Estimates, from a fitted model

# ML-estimated band-gap energy [eV]; ML-estimated highest phonon frequency [cm⁻¹]; ML-estimated ε_∞
CdS0.9Se0.1 2.3, 299, 5.4
Na1 O4 Pd2 Y1 (No. 31) 1.3, 612, 6.2
Cd1 La2 O6 Pt1 2.2, 635, 5.1
Li2 O6 Sn1 W1 3.8, 868, 4.26
Cl2 O4 Rb6 Ru1 1.5, 568, 2.88
Cu1 F1 O1 Sr1 (No. 129) 2.8, 489, 3.72
F6 Mg1 Mo1 2.5, 648, 2.13
Ag1 Ba1 S3 Sc1 2.2, 322, 6.4